Machine-learning estimates, not calculations

formula, system, method, migration energy [eV]
SiC, "S_Si + V_Si complex, q = 0, 4H", ML-predicted r2SCAN, 5.18